1. tetragonal Co9Si4B2 (I-42m), (321) surface plane: an ML model of the study of adsorption in HSE06 (starting from r²SCAN+rVV10's structures) adsorption energy of H by HSE06 -0.7 eV
2. monoclinic Be3Te2 (C2): ML-r²SCAN+rVV10 predicted band gap 1.0 eV